These calculated values have been blurred a little, so none is exact.

Approximate r2SCAN | Li diffusing interstitially in SnO₂ (#136, rutile, q = +1) | Em (3D, upper bound) | about 2.01 eV
Checked the approximate r2SCAN Em (3D, upper bound) for Br diffusing interstitially in GaN (q = +1) (remark: In r2SCAN a form with the displaced host atom further from the guest, or the host further rearranged, lies up to 0.2 eV below the lowest compact form) and got 1.07 eV.
Property: Em (3D, upper bound); system: Mn migration by the interstitial mechanism in HfSiO4 (I41/amd, zircon-type, charge 0, unpaired electrons: 3); approximate r2SCAN value: 2.49 eV.
For S diffusing interstitially in YF₃ (#62, orthorhombic, q = -2), we find the approximate r2SCAN Em (3D, upper bound) to be 1.3 eV.
The Em (3D, upper bound) obtained with approximate r2SCAN for Ge diffusing interstitially in InGaZnO₄ (#10, ordered crystalline, q = +4) (remark: In r2SCAN a form with the displaced host atom further from the guest, or the host further rearranged, lies up to 0.9 eV below the lowest compact form) is 2.90 eV.
